Approximate values: calculated results with some random noise added.

Method: approximate DFT-HSE06; property: binding energy (neutral defects, positive = bound); structure: the (Y(La)–Sr(La)) defect complex in hexagonal lanthana (P-3m1, no. 164); value: 0.39 eV.
At the approximate PBE0 level, the binding energy ((N(O)-V(O))^{+6} formed from N(O)^{+4} + V(O)^{+2}, positive = bound) for the (V(O)–N(O)) defect complex in cassiterite (tin dioxide) (remark: N_O–v_O(+6) may not be converged; the host may rearrange around N_O–v_O(+6); N_O(+4) may not be converged; the host may rearrange around N_O(+4)) is about -1.7 eV.
Entry for the (Mg(Cu)–Mg(Cu)) defect complex in cuprite (copper(I) oxide): approximate DFT-HSE06 binding energy (Fermi level at the valence band maximum, positive = bound) = about -0.4 eV.
As for the (V(Hf)–Si(Hf)) defect complex in zircon-type hafnium silicate (remark: the host may rearrange around Si_Hf–v_Hf(+2); the host may rearrange around Si_Hf–v_Hf(+1)), the (+2/+1) charge transition level above the VBM with approximate DFT-HSE06 comes out at 0.32 eV.
Note that the approximate DFT-HSE06 binding energy ((Mg(Si)-C(i))^{+1} formed from Mg(Si)^{-1} + C(i)^{+2}, positive = bound) for Mg on Si's site next to interstitial C in 4H-SiC (P63mc) (remark: Mg_Si–C_i can rearrange into a lower defect) is 2.60 eV.
The value we adopt for the approximate r²SCAN+rVV10 with HSE06 band edges electron injection barrier of RhTe2/ML SnSe (remark: this method failed a lab check: a barrier's change between two contacts, against spectra) is 1.44 eV.
Modelling the (P(Si)–C(Si)) defect complex in beta-silicon nitride with approximate PBE0, one finds that the (+1/0) charge transition level above the VBM is 3.63 eV.
Question: For the (N(B)–N(B)) defect complex in h-boron nitride (P6_3/mmc, no. 194), what is the (+1/0) charge transition level above the VBM in approximate DFT-HSE06? Answer: 2.12 eV.
The approximate DFT-r2SCAN prediction for the shift in band alignment of Al0.5Ga0.5As with respect to GaAs of In in place of Al or Ga at the interface of Al0.5Ga0.5As on GaAs(001) (1.56×10¹⁴ per cm²) is 0.0 eV.
Using approximate DFT-r2SCAN, we find that the impurity energy on the Ge sublattice in the first atomic plane of Si0.25Ge0.75, referenced to the principal interfacial site for Al in place of Ge or Si at the interface of Ge on Si0.25Ge0.75(001) (1.59×10¹⁴ per cm²) (remark: the alloy is an ordered stand-in) is about 0.10 eV.
For Al on Zr's site next to La on Hf's site in HfZrO4 (Pc, an ordered alloy), approximate DFT-HSE06 gives the binding energy (Fermi level at the conduction band minimum, positive = bound) as 0.48 eV.
Method: approximate r²SCAN+rVV10 with HSE06 band edges; property: conduction-band offset (GaN minus AgAuF4); structure: the hexagonal GaN(11-20)/AgAuF4(100) heterointerface; value: about 0.38 eV.
In the case of a substitutional Mn impurity (Ga or In site) at the In0.25Ga0.75N/GaN(0001) interface (2.85 × 10¹⁴ atoms per square centimeter) (remark: a nearly equal site gives another shift), the shift in band alignment of In0.25Ga0.75N with respect to GaN from approximate DFT-r2SCAN is 0.12 eV.
If approximate DFT-HSE06 is used for the (V(Ga)–Te(As)) defect complex in zinc-blende gallium arsenide (remark: v_Ga can rearrange into a lower defect), the resulting binding energy (Fermi level at the conduction band minimum, positive = bound) is about 1.4 eV.
Approximate r²SCAN+rVV10 with HSE06 band edges puts the electron injection barrier for Gd2BiO2(101) on HfO2(010) [Pbca] (remark: this method failed a lab check: a barrier's change between two metals on one substrate; 4f levels left out) at about 0.8 eV.
Approximate DFT-HSE06 predicts the (+2/+1) charge transition level below the CBM for the (Si(Y)–N(O)) defect complex in cubic yttria (Ia-3, no. 206) to be about 4.00 eV.
